Estimated by a model fitted to DFT

{"formula": "niobium diantimonide (10-1)/FeNi(100) stack", "xc": "estimated r2SCAN+rVV10", "work of interfacial separation [J/m²]": 2.4}
{"formula": "rhodium(001) on a silicon nitride (0001) (α-silicon nitride structure) substrate", "xc": "estimated r2SCAN+rVV10", "remark": "this method failed its lab check", "work of separation (WoS) [J/m²]": 2.6}
{"formula": "scandium monogermanide (111)/Zr2Ni(211) stack", "xc": "estimated r2SCAN+rVV10", "work of interfacial separation [J/m²]": 2.9}
{"formula": "Pm-3m ZrRu(100) on P42/mnm TiO2(100)", "xc": "estimated r2SCAN+rVV10", "remark": "this method failed a lab check: work of separation", "work of interfacial separation [J/m²]": 2.8}
{"formula": "copper(001) on a Sr-terminated strontium hafnate (010) (orthorhombic perovskite structure) substrate", "xc": "estimated r2SCAN+rVV10", "remark": "this method failed a lab check: a work of adhesion's change between two substrates", "work of separation (WoS) [J/m²]": 1.1}
{"formula": "tungsten mononitride (10-12)/chrome carbide (100) stack", "xc": "estimated r2SCAN+rVV10", "work of interfacial separation [J/m²]": 6.3}
{"formula": "iridium(111) on a zirconium nitride (001) (rock salt structure) substrate", "xc": "estimated r2SCAN+rVV10", "remark": "this method has passed no lab check, and failed one on pairs that react", "work of separation (WoS) [J/m²]": 3.8}
{"formula": "cadmium(0001) on a C-terminated Ti3AlC(001) (antiperovskite structure) substrate", "xc": "estimated r2SCAN+rVV10", "remark": "this method has passed no lab check, and failed one on pairs that react", "work of separation (WoS) [J/m²]": 1.7}
{"formula": "HoRh(110)/dicobalt silicide (100) stack", "xc": "estimated r2SCAN+rVV10", "work of interfacial separation [J/m²]": 3.8}
{"formula": "Pmmn RuB2(110) on Fm-3m Co2MnGa(110)", "xc": "estimated r2SCAN+rVV10", "work of interfacial separation [J/m²]": 4.4}
{"formula": "NbGa3(112)/Ru4Si3(001) stack", "xc": "estimated r2SCAN+rVV10", "work of interfacial separation [J/m²]": 3.5}
{"formula": "tungsten diboride (0001)/lanthanum oxysulfide (01-11) stack", "xc": "estimated r2SCAN+rVV10", "remark": "this method failed a lab check: work of separation", "work of interfacial separation [J/m²]": 1.7}
{"formula": "P63/mmc Hf(0001) on P42/mnm RuO2(100)", "xc": "estimated r2SCAN+rVV10", "work of interfacial separation [J/m²]": 6.4}
{"formula": "LuRh2(110)/iron platinum (001) stack", "xc": "estimated r2SCAN+rVV10", "work of interfacial separation [J/m²]": 4.2}
{"formula": "Pd3S(001)/K2HgO2(001) stack", "xc": "estimated r2SCAN+rVV10", "remark": "this method failed a lab check: work of separation", "work of interfacial separation [J/m²]": 0.8}
{"formula": "lanthanum(001) on a hafnium disilicide (111) (C49 structure) substrate", "xc": "estimated r2SCAN+rVV10", "remark": "this method has passed no lab check, and failed one on pairs that react", "work of separation (WoS) [J/m²]": 2.9}
{"formula": "P21/c Pb2O3(100) on P63mc ZnO(11-20)", "xc": "estimated r2SCAN+rVV10", "work of interfacial separation [J/m²]": 1}
{"formula": "P63/mmc Dy(10-10) on P63mc AlN(11-20)", "xc": "estimated r2SCAN+rVV10", "remark": "this method failed a lab check: work of separation", "work of interfacial separation [J/m²]": 2.4}
{"formula": "niobium diboride (0001)/iridium oxide (110) stack", "xc": "estimated r2SCAN+rVV10", "work of interfacial separation [J/m²]": 5}
{"formula": "beryllium sulfide (111)B/Ba4Ta2O9(0001) stack", "xc": "estimated r2SCAN+rVV10", "work of interfacial separation [J/m²]": 1.4}
{"formula": "Pm-3m TmAu(100) on Pm-3m HoTl(100)", "xc": "estimated r2SCAN+rVV10", "work of interfacial separation [J/m²]": 2.8}
{"formula": "CuZn(110) on an yttrium oxyfluoride (0001) (rhombohedral oxyfluoride structure) substrate", "xc": "estimated r2SCAN+rVV10", "remark": "this method failed a lab check: a work of adhesion's change between two substrates", "work of separation (WoS) [J/m²]": 0.4}
{"formula": "PtSn2(110)/tantalum hemicarbide (0001) stack", "xc": "estimated r2SCAN+rVV10", "work of interfacial separation [J/m²]": 3.1}
{"formula": "Fm-3m Pt(100) on Pbcn W2C(101)", "xc": "estimated r2SCAN+rVV10", "work of interfacial separation [J/m²]": 5.3}
{"formula": "SrAg5(10-10)/HoTl(110) stack", "xc": "estimated r2SCAN+rVV10", "work of interfacial separation [J/m²]": 1.8}
{"formula": "P6/mmm ThNi2(10-11) on P63/mmc Os(10-11)", "xc": "estimated r2SCAN+rVV10", "work of interfacial separation [J/m²]": 4.7}
{"formula": "hexagonal molybdenum disulfide (0001)/indium phosphide (111)A stack", "xc": "estimated r2SCAN+rVV10", "work of interfacial separation [J/m²]": 0.3}
{"formula": "Pt3Sn(111) on a vanadium carbide (110) (rock salt structure) substrate", "xc": "estimated r2SCAN+rVV10", "remark": "this method has passed no lab check, and failed one on pairs that react", "work of separation (WoS) [J/m²]": 3.7}
{"formula": "Pnma ZrGe(110) on Pnma YScO3(100)", "xc": "estimated r2SCAN+rVV10", "remark": "this method failed a lab check: work of separation", "work of interfacial separation [J/m²]": 1.9}
{"formula": "Pnma Cr3C2(100) on I-4 ZnGa2Se4(100)", "xc": "estimated r2SCAN+rVV10", "remark": "this method failed a lab check: work of separation", "work of interfacial separation [J/m²]": 1.9}
{"formula": "I-42d CuPN2(101) on Fm-3m NaF(100)", "xc": "estimated r2SCAN+rVV10", "work of interfacial separation [J/m²]": 0.5}
{"formula": "FeNi(001)/trinickel boride (010) stack", "xc": "estimated r2SCAN+rVV10", "work of interfacial separation [J/m²]": 4.9}